Approximate values: calculated results with some random noise added.

The approximate DFT-HSE06 number for the E_bind for neutral defects (isolated defects minus complex) of the Te_As-V_Al complex in zinc-blende AlAs (F-43m) (remark: v_Al can rearrange into a lower defect) is about 2.6 eV.
In the case of vacancy-mediated O diffusion on the F sublattice in orthorhombic F₃Y (q = 0), the E_mig for 3D diffusion from approximate DFT-r2SCAN is about 0.5 eV.
Note on Bᵢ migration in fcc Cu: E_mig for 3D diffusion with approximate DFT-r2SCAN is 0.86 eV.
Within approximate DFT-r2SCAN, the E_form(vacancy) for Al migration by the vacancy mechanism in Ni (Fm-3m, fcc, on Ni's site, paired with a vacancy of Ni) comes to about 1.51 eV.
This section concerns the 2D heterostructure Sb₂Te₂Se/PtS₂ (remark: this method failed a lab check: barrier for holes), whose hole barrier from PtS₂ into Sb₂Te₂Se in approximate r2SCAN+rVV10 with HSE06 band edges is -1.3 eV.
System: the C_O-Sr_Hf complex in ordered Hf₀.₅Zr₀.₅O₂ (Pc, chemically ordered alloy); functional: approximate DFT-r2SCAN; lowest total energy found for defects 4.17 Å apart minus that of the nearest pair in the -4 charge state: -0.9 eV.
The approximate HSE06+SOC data give the energy change on segregation from the bulk for a-Ti₀.₆₂(Si,Ge)0.38/Si₀.₅Ge₀.₅ interface model 4 with S_Ge in plane 3 (site 3, first shell of 3 Ge and 1 Si) as about -1.43 eV.
The approximate DFT-r2SCAN data give the three-dimensional diffusion barrier (upper limit) for As migration by the interstitial mechanism in HfO2 (Pca21, polar orthorhombic, charge +5) as 3.4 eV.
For reference, the approximate DFT-r2SCAN solute–vacancy binding energy Eb (Eb > 0 for attraction) for vacancy-mediated Ge diffusion on the Ir sublattice in fcc Ir is about 0.35 eV.
In the case of the Li impurity in HCP Co at T = 550 K, the grain boundary segregation free energy from approximate DFT-r2SCAN is about 0.14 eV.
Based on approximate r2SCAN+rVV10 with HSE06 band edges, the electron barrier from PbI₂ into SnSe for SnSe on PbI2 is estimated at 1.2 eV.
Turning to Na_i at the Si₀.₇₅Ge₀.₂₅/Si(110) heterointerface (impurity sheet density 1.19×10¹⁴ cm⁻²) (remark: the alloy is an ordered stand-in), the approximate DFT-r2SCAN ΔE for impurity transfer (bulk Si → bulk Si₀.₇₅Ge₀.₂₅) amounts to about -0.27 eV.
The entry for the C_Ga-Li_Ga complex in α-GaN records the approximate DFT-HSE06 (+/0) defect level above the top of the valence band as 0.16 eV.
Applied to the Al_Ge-F_O complex in quartz-type GeO₂, approximate DFT-r2SCAN gives the lowest total energy found for defects 3.39 Å apart minus that of the nearest pair in the 0 charge state as 0.8 eV.
Entry for the Al₀.₁₈₇₅Ga₀.₈₁₂₅As₀.₀₆₂₅Sb₀.₉₃₇₅/GaSb heterojunction on GaSb(110): approximate HSE06+SOC hole barrier from Al₀.₁₈₇₅Ga₀.₈₁₂₅As₀.₀₆₂₅Sb₀.₉₃₇₅ into GaSb = -0.08 eV.
